Predictions of a model fitted to DFT for possibly hypothetical materials (not calculations).

ML-HSE06 hybrid DFT predicts that Sn3V6Mn2Ta2O22 [P222, No. 16] has a predicted band gap of 1.98 eV.

ML-HSE06 hybrid DFT predicts that NaU(SeO4)2·H2O [P3_221, No. 154] has a predicted band gap of 4.02 eV.

ML-DD-r²SCANH predicts that TiBeMgO4 [Cmcm, No. 63] has a predicted band gap of 6.32 eV.

ML-HSE06 hybrid DFT predicts that BeScLaSi2 [R3m, No. 160] has a predicted band gap of 0.00 eV.

ML-HSE06 hybrid DFT predicts that Nb2SrN4 [Cmcm, No. 63] has a predicted band gap of 0.89 eV.

ML-HSE06 hybrid DFT gives Ga2Se2BrF [P3m1, No. 156] a predicted band gap of 2.73 eV.

ML-DD-r²SCANH with spin-orbit coupling predicts that Sc2InSb3 [P4_2/nnm, No. 134] has a predicted band gap of 0.29 eV.

ML-HSE06 hybrid DFT predicts that MgLaRa2N4 [P-3m1, No. 164] has a predicted band gap of 0.00 eV.

ML-G0W0 with spin-orbit coupling gives bismuth metasilicate [Cmc2_1, No. 36] a predicted band gap of 4.25 eV.

ML-HSE06 hybrid DFT predicts that Sr8K2Te9 [P4/nmm, No. 129] has a predicted band gap of 2.20 eV.

ML-HSE06 hybrid DFT gives Mg2Cu2O3 [P2, No. 3] a predicted band gap of 1.82 eV.

ML-HSE06 hybrid DFT gives Sc2LaSrRb3GeTe8 [P1, No. 1] a predicted band gap of 2.06 eV.

ML-HSE06+D3 predicts that Hf13P2S27 [R3] has a predicted band gap of 1.07 eV.

ML-PBE0 gives Co8Fe7SrF32 [I422, No. 97] a predicted band gap of 3.16 eV.

ML-HSE06 hybrid DFT gives lutetium pyrosilicate [P4_12_12, No. 92] a predicted band gap of 6.83 eV.

ML-GW (G0W0 from r²SCAN) gives AuBa2As [R-3m, No. 166] a predicted band gap of 1.33 eV.

ML-HSE06 hybrid DFT gives CdHgTe2 [P-4m2, No. 115] a predicted band gap of 0.68 eV.

ML-HSE06 hybrid DFT gives MgTiO3 [Pnma] a predicted band gap of 4.10 eV.

ML-HSE06 hybrid DFT predicts that YScAs2 [R-3m] has a predicted band gap of 0.00 eV.

ML-HSE06 hybrid DFT gives Sc6PBr3S2 [C2/m, No. 12] a predicted band gap of 0.00 eV.

ML-HSE06 hybrid DFT predicts that MgCa5S6 [C2/m, No. 12] has a predicted band gap of 3.52 eV.

ML-HSE06 hybrid DFT gives C8H16N6CaO4 [P21/c] a predicted band gap of 6.00 eV.

ML-G0W0 with spin-orbit coupling gives ZnMgLiPS [P1, No. 1] a predicted band gap of 3.10 eV.

ML-DD-r²SCANH with spin-orbit coupling gives C5H5AgN2O4 [C2/c, No. 15] a predicted band gap of 4.75 eV.

ML-HSE06 hybrid DFT gives UNa5S5 [C2/m, No. 12] a predicted band gap of 2.61 eV.

ML-HSE06 hybrid DFT predicts that Ba3La2In3 [P63/mcm] has a predicted band gap of 0.00 eV.

ML-HSE06 hybrid DFT predicts that AlSiNSeF2 [P2_1/c, No. 14] has a predicted band gap of 3.63 eV.

ML-HSE06 hybrid DFT gives P10H8MnN14 [P-1] a predicted band gap of 4.35 eV.

ML-HSE06 hybrid DFT predicts that TlCs4F5 [I4, No. 79] has a predicted band gap of 5.70 eV.

ML-DD-r²SCANH with spin-orbit coupling gives Mg2Zn2Te3Se [C2, No. 5] a predicted band gap of 2.98 eV.

ML-HSE06 hybrid DFT gives Tl2InMgI4 [C2/m] a predicted band gap of 1.64 eV.

ML-HSE06 hybrid DFT gives AlBiSr2O5 [Pc, No. 7] a predicted band gap of 4.03 eV.